Estimates, from a fitted model

Columns: ML-estimated band gap [eV]; ML-estimated melting temperature [kelvin]; ML-estimated Debye temperature [kelvin]
Cs2PdSe2: 1.57, 1003, 147
Li2Cd3S4O12: 4.97, 921, 299
MgAg2SnSe4: 1.53, 1119, 179
Bi1.89Ni0.11S3: 1.02, 1011, 194
Ca2P3I: 1.66, 1353, 290
Te2Re (Pbcn): 0.15, 1397, 168
FeSbP: 0.18, 1237, 500
Li2CuSbSe3: 1.24, 853, 216
Pb0.4Ca0.27Ba0.03Sr0.3MoO4: 3.50, 1446, 310
Ca(YO2)2: 5.65, 2431, 493
Cs2Gd2Sb2Se9: 1.46, 1055, 155
Cs2Mn2Hg3S8: 2.01, 954, 152
NdBSe3: 1.97, 1292, 232
Eu2Au5Se9F: 0.82, 994, 152
Te6Tm8IO11: 1.60, 1744, 242
NaIn0.94Yb0.06Ge2O6: 4.28, 1660, 437
PH2Cs0.8K0.2F2: 6.48, 446, 181
Zr0.7Y0.3O1.893: 5.01, 2552, 548
TiSb0.1O1.9: 1.46, 1844, 626
Nb6Sb3Se25V: 0.85, 1016, 186
Bi1.99Sb0.01S3: 1.29, 1031, 193
K2MnN4O12: 3.27, 620, 261
tricesium phosphate (Cs3PO4): 5.66, 1201, 189
BaSm2Fe2O7: 2.15, 1965, 432
CaPtTeO6: 2.58, 1601, 384
Rb0.8Cs0.2YTe2S6: 1.90, 903, 189
Zn2Ge4Mo2PbO14: 2.78, 1367, 382
Ba6CoC2N7: 1.62, 1322, 229
KHoGa3Se7: 2.43, 1226, 201
AgGaPb2S4: 1.73, 1090, 188
MoS1.54Se0.46: 1.83, 1518, 300
SrNiGe4O10: 3.81, 1611, 392